Surrogate-model predictions

At the ML-estimated HSE06 level, a nearest-neighbor pair of substitutional fluorine on the silicon sublattice and substitutional chromium on the carbon sublattice in 4H-SiC (remark: shallow levels aren't counted) shows a ε(+1/0) referenced to the valence band edge of 1.57 eV.
According to ML-predicted HSE06, the 1NN complex of one Ti atom in place of a host Hf atom with one Ni atom in an interstitial position in polar orthorhombic HfO2 (remark: shallow levels aren't counted) has a -1/-2 level, VBM-referenced of 5.07 eV.
At the ML-predicted HSE06 level, the V_O-Cu_i pair in Hf0.5Zr0.5O2 in hafnia's polar orthorhombic form, with Hf and Zr in alternate (001) planes (remark: shallow levels aren't counted) shows a ε(+3/+1) above the valence band maximum of 3.3 eV.
According to ML-estimated HSE06, the Cu-on-Al substitution and Ag substituting for Al side by side in α-Al2O3 (remark: shallow levels aren't counted) has a (-1/-2) level measured from the valence band maximum of 1.91 eV.
According to estimated HSE06, a nearest-neighbor pair of a Ta_Ga substitution and a Lu_Ga substitution in wurtzite GaN (remark: shallow levels aren't counted) has a ε(+1/0) − E_V of 2.94 eV.